Output of a DFT surrogate for real and hypothetical materials (not first-principles results).

ML-r²SCAN+rVV10 with HSE06 band edges gives P63/mmc BaAgP(0001) on I4/mmm Ca4P2O(001) a valence band offset of the film with respect to the substrate of 1.75 eV.

ML-DFT-r2SCAN gives YLuSc2Fe4Ge2 (C2/m, #12) a plasma energy of 1.87 eV.

ML-r²SCAN+rVV10 predicts that CuGa2NH2Br (2L) (remark: this method failed a lab check) has a work of adhesion of 0.305 J/m².

ML-r²SCAN+D3 gives germanium-silicon-selenium glass (7 at.% Ge, 11 at.% Si and 82 at.% Se) (remark: a learned potential made the glass) an energy of formation per atom of -0.13 eV per atom.